Properties predicted by machine learning for known or invented materials (not calculations):

Compound & Symmetry & System & Method & Remark & (+/0) defect level above the top of the valence band [eV] \\
\hline
mazorite (Ba3(PO4)2) & - & Y substitutional on Ba & ML-r2SCAN with HSE06 band edges & further charges may be stable & 5.83 \\
GeOSe & Cc & Fe on Ge's site & ML-DFT-HSE06 & further charges may be stable & 0.01 \\
Sn3N4 & Fd-3m & Sn on the N site & ML-DFT-HSE06 & further charges may be stable & 1.63 \\
Ca2PtSnO6 & P21/c & F substitutional on O & ML-r2SCAN with HSE06 band edges & further charges may be stable & 1.89 \\
Ag2BeSnTe4 & I-4 & Be on Ag's site & ML-r2SCAN+rVV10 with HSE06 band edges & further charges may be stable & 1.03 \\
SrGeO3 & Cmcm & Br substitutional on O & ML-r2SCAN with HSE06 band edges & further charges may be stable & 4.03 \\
Zr4Te3Se3O2 & Cc & N substitutional on O & ML-r2SCAN+rVV10 with HSE06 band edges & further charges may be stable & 0.01 \\
AlN & P63mc & Hf substitutional on Al & ML-DFT-HSE06 & further charges may be stable & 5.10 \\